{"formula": "NbCrN/SiGe(110) Schottky contact", "xc": "ML-r2SCAN with HSE06 band edges", "remark": "this method failed a lab check", "Schottky barrier Φn [eV]": 0.65}
{"formula": "Ge5Bi16S10O21 (0001)", "sg": "P-3m1, No. 164", "xc": "ML-RPBE", "E_ads(O) from RPBE [eV]": 1.80}
{"formula": "ZnS (zinc sulfide)", "sg": "P63mc, No. 186", "case": "Zn vacancy hopping, ion charge: 2, path: the easiest", "xc": "ML-HSE06 on a learned potential's paths", "activation barrier for hopping [eV]": 1.21}
{"formula": "monolayer MoSSe (S side down)/Ga(010)", "xc": "ML-r2SCAN+rVV10", "unrelaxed work of adhesion [J m⁻²]": 0.52}
{"formula": "NiAl(110)/Hf-terminated SrHfO3(101) (orthorhombic perovskite structure) interface", "xc": "ML-r2SCAN+rVV10 with HSE06 band edges", "Schottky barrier Φn [eV]": 2.50}
{"formula": "P63/mmc MgMoN2(10-12) on Fd-3m MgAl2O4(100), fit 3", "xc": "ML-r2SCAN+rVV10", "remark": "this method failed a lab check", "ideal work of separation (W_sep) [J m⁻²]": 2.60}
{"formula": "MgB7(011)/InI(010)", "xc": "ML-r2SCAN+rVV10 with HSE06 band edges", "valence band offset of MgB7 with respect to InI [eV]": -0.34}
{"formula": "Sr–Si–Y–O–N glass (20.2 at.% Sr, 19.8 at.% Si, 4 at.% Y, 36.4 at.% O and 19.6 at.% N)", "xc": "ML-HSE06 hybrid DFT", "remark": "a learned potential made the glass", "predicted E_gap (incl. tail states) [eV]": 3.60}
{"formula": "Ni2NdGe2", "sg": "I4/mmm, No. 139", "case": "pair of Ni_Ge and Ge_Ni antisite defects, charge: 0", "xc": "ML-r2SCAN meta-GGA", "energy required to interchange two atoms on nearby lattice sites [eV]": 1.79}
{"formula": "BaSiO3(001)/SrS(100)", "xc": "ML-r2SCAN+rVV10 with HSE06 band edges", "valence band offset of BaSiO3 with respect to SrS [eV]": -2.06}
{"formula": "Ga2Mn2Y2C", "sg": "C2/m, No. 12", "xc": "ML-r2SCAN meta-GGA", "compression modulus [GPa]": 87}
{"formula": "monolayer MoSSe (S side down)/Pb(110)", "xc": "ML-r2SCAN+rVV10 with HSE06 band edges", "remark": "this method failed a lab check", "Schottky barrier Φn [eV]": 0.22}
{"formula": "Ca3SiO4Br2", "sg": "P-1", "xc": "ML-r2SCAN meta-GGA", "predicted energy band gap [eV]": 5.14}
{"formula": "Sn2Au4Ba3 (201)", "sg": "C2/m, No. 12", "xc": "ML-r2SCAN meta-GGA", "E_surf [J m⁻²]": 0.58}
{"formula": "2L-Cd2In2S5", "xc": "ML-r2SCAN+rVV10", "remark": "this method failed a lab check", "work of adhesion (Wad) [J m⁻²]": 0.463}
{"formula": "PbPdScCaNa4 (010)", "sg": "Imm2, No. 44", "xc": "ML-r2SCAN meta-GGA", "E_surf [J m⁻²]": 0.31}
{"formula": "H34C38SBrO4", "sg": "P-1", "case": "(011) surface", "xc": "ML-r2SCAN meta-GGA", "valence band maximum below the vacuum level [eV]": 4.71}
{"formula": "Ti2Co3Ta", "sg": "P-3m1, No. 164", "xc": "ML-r2SCAN meta-GGA", "predicted energy band gap [eV]": 0.00}
{"formula": "Ag4SbSe4", "sg": "C2/m", "xc": "ML-HSE06 hybrid DFT", "predicted energy band gap [eV]": 0.00}
{"formula": "monolayer SnSe2/Bi(01-12)", "xc": "ML-r2SCAN+rVV10", "unrelaxed work of adhesion [J m⁻²]": 0.41}
{"formula": "CaEr2", "sg": "P6/mmm", "case": "(21-31) surface", "xc": "ML-r2SCAN meta-GGA", "E_surf [J m⁻²]": 0.87}
{"formula": "La0.5Bi0.5Al0.25Sc0.75O3/PbTiO3 on Ca0.5Pb0.5Zr0.5Ge0.5O3(001)", "xc": "an ML model of a dielectric-dependent hybrid + SOC", "remark": "this method failed a lab check", "valence band offset of La0.5Bi0.5Al0.25Sc0.75O3 with respect to PbTiO3 [eV]": -0.30}
{"formula": "Ru", "sg": "Fm-3m", "case": "dilute As solute", "xc": "ML-r2SCAN meta-GGA", "ΔH_sol (elemental solute reference) [eV]": 0.61}
{"formula": "Mg2Cu/Ge(100) Schottky contact", "xc": "ML-r2SCAN with HSE06 band edges", "remark": "this method failed a lab check", "Schottky barrier Φn [eV]": 0.44}